Properties predicted by machine learning for known or invented materials (not calculations)

With ML-r²SCAN with spin–orbit coupling, we obtain for monoclinic As<sub>2</sub>GdHO<sub>6</sub> [C2/c, monoclinic] a spin splitting ΔE<sub>VB</sub> of 0.00 meV.
Calculations on cubic Cs<sub>2</sub>F<sub>6</sub>Ge [Fm-3m, cubic] with ML-r²SCAN with spin–orbit coupling yield a spin splitting ΔE<sub>VB</sub> of 0.00 meV.
With ML-r²SCAN with spin–orbit coupling, we obtain for Ga3BiH3IO7 [Aem2] a spin splitting ΔE<sub>VB</sub> of 7.71 meV.
Calculations on triclinic Ag<sub>3</sub>Bi<sub>2</sub>Br<sub>8</sub>Cl<sub>4</sub>Rh [P-1, triclinic] with ML-r²SCAN with spin–orbit coupling yield a spin splitting ΔE<sub>VB</sub> of 0.00 meV.